Si–Si₀.₇₁₈₇₅Ge₀.₁₅₆₂₅Sn₀.₁₂₅ heterointerface, (001) orientation, at the in-plane lattice constant of Si₀.₆₈₇₅Ge₀.₃₁₂₅ | ML-HSE06 with spin–orbit coupling (remark: this method failed a lab check) | ΔE_c (Si₀.₇₁₈₇₅Ge₀.₁₅₆₂₅Sn₀.₁₂₅ relative to Si): 0.22 eV
antiperovskite Ti₃InN (110)/monoclinic Ag₂SiS₃ (10-1) interface | ML-r2SCAN+rVV10 with HSE06 band edges (remark: this method failed a lab check) | electron Schottky barrier: 0.82 eV
AlAs₁₋ₓSbₓ (x = 0.9375)–MgSe heterointerface, (001) orientation, at the in-plane lattice constant of MgSe₀.₅Te₀.₅ | ML-HSE06 with spin–orbit coupling (remark: this method failed a lab check) | ΔE_v (AlAs₀.₀₆₂₅Sb₀.₉₃₇₅ relative to MgSe): 2.04 eV
non-crystalline Ge–Sb–Te–S (35 at.% Ge, 29 at.% Sb, 27 at.% Te and 9 at.% S) | an ML model of a learned potential | density (d): 5.38 g/cm^3
In₀.₅Ga₀.₅As₀.₂₅P₀.₇₅–In₀.₈₁₂₅Al₀.₀₆₂₅Ga₀.₁₂₅As₀.₅P₀.₅ heterointerface, (001) orientation, at the in-plane lattice constant of InAs | ML-HSE06 with spin–orbit coupling (remark: this method failed a lab check) | ΔE_c (In₀.₈₁₂₅Al₀.₀₆₂₅Ga₀.₁₂₅As₀.₅P₀.₅ relative to In₀.₅Ga₀.₅As₀.₂₅P₀.₇₅): -0.12 eV
hexagonal Al₅C₃N (0001) grown on trigonal SiO₂ (10-10) | ML-r2SCAN+rVV10 (remark: this method failed a lab check) | work of separation: 2.01 J/m^2
MgPdWO₆ (P-31c, No. 163) | ML-DFT (r2SCAN) | ε_inf: 6.08
Pt (111) bonded to Bi₂O₃ (010) | ML-r2SCAN+rVV10 with HSE06 band edges | electron Schottky barrier: 1.75 eV